Neural-network predictions for materials that may not exist (not first-principles results).

PS$_{2}$ (space group P2$_{1}$, #4) by ML-r2SCAN+rVV10 → average LTC at 300 K excluding isotope scattering, from r2SCAN Boltzmann transport calculations 1.6 W/(m·K)
Ba$_{2}$SrTeO$_{6}$ (space group R-3, #148) by ML-r2SCANh → static k value 17
a-Se$_{39}$As$_{25}$Ge$_{24}$W$_{12}$ by ML-r2SCAN+rVV10 (remark: a learned potential made the glass) → material density 5.3 g/cm³
La6AgIn (space group I4/mmm) by ML-r2SCAN → bulk modulus B$_{0}$ 34 GPa
a-SnO$_{2}$-TiO$_{2}$ (molar ratio 64:36) by ML-r2SCAN+rVV10 (remark: a learned potential made the glass) → material density 5.7 g/cm³
HfSiO$_{4}$ with a crystalline Hf$_{3}$NbN$_{4}$ overlayer by ML-r2SCAN (remark: a learned potential made the glass; this method failed a lab check) → WF_eff 4.9 eV
La$_{4}$RuPd$_{2}$ (space group C2/m, #12) by ML-r2SCAN → formation energy per atom -0.6 eV/atom
AlSb/Hg0.375Cd0.625Se0.5625Te0.4375 on In0.75Ga0.25Sb(001) by ML-HSE06+SOC (remark: this method failed a lab check) → VBO (AlSb relative to Hg$_{0.375}$Cd$_{0.625}$Se$_{0.5625}$Te$_{0.4375}$) 0.4 eV
PbZr$_{0.75}$Ti$_{0.25}$O$_{3}$–LaScO$_{3}$ heterointerface, pseudomorphic on SrTiO$_{3}$(001) by an ML model of a dielectric-dependent hybrid+SOC (remark: this method failed a lab check) → VBO (PbZr$_{0.75}$Ti$_{0.25}$O$_{3}$ relative to LaScO$_{3}$) 0.9 eV
ZrTiGeO$_{6}$ (space group Pmn2$_{1}$, #31) by ML-HSE06 with spin-orbit coupling where it matters, over all directions → electron band mass 1.7 m₀
NiZnTe4 (space group P2/m) by ML-r2SCAN+rVV10 → modulus of elasticity in shear 20 GPa
Ti$_{2}$Pt$_{2}$SnSi (space group Pm, #6), Al at the Si position (Al$_{\mathrm{Si}}$) by ML-r2SCAN with HSE06 band edges (remark: further charges may be stable) → (0/-1) charge transition level above the VBM 0.0 eV
a-Ta$_{2}$O$_{5}$-Y$_{2}$O$_{3}$-Al$_{2}$O$_{3}$ (molar ratio 71:17:12) by ML-r2SCAN+rVV10 (remark: a learned potential made the glass) → material density 7.0 g/cm³
amorphous Hf91N9 oxide by ML-r2SCAN with HSE06's shift (remark: a learned potential made the glass; this method failed a lab check) → predicted optical band gap E$_{g}$ from the Tauc plot 4.8 eV
ScThS3 (space group Cmcm) by ML-r2SCAN+rVV10 → intraband plasma frequency 2.1 eV
SiO(SO$_{4}$) (space group C2/c, #15) by an ML model of an optimally tuned hybrid with spin-orbit coupling → predicted electronic band gap 9.9 eV